Approximate values from a learned model:

When Li solute in hcp Co at 700 K is calculated with ML-DFT (r2SCAN), the free energy of grain boundary segregation is -0.19 eV.
When the (011) surface of Mg6Pt5 [Immm] is calculated with an ML model of the study of adsorption in HSE06 (starting from r²SCAN's structures), the energy of hydrogen adsorption with the Heyd–Scuseria–Ernzerhof (HSE06) functional is -0.58 eV.
When Dy_Zn in rubidium zinc hydride (Rb2ZnH4) [Pnma, orthorhombic] is calculated with ML-hybrid DFT (HSE06) (remark: further charges may be stable; 4f levels left out), the (+/0) CTL above the VBM is 3.62 eV.
We ran ML-DFT (r2SCAN) on a (110)-oriented surface of scandium palladium arsenide (ScPdAs4) [P2/m, monoclinic] and found that its meta-GGA (r2SCAN) adsorption energy for *H is -0.14 eV.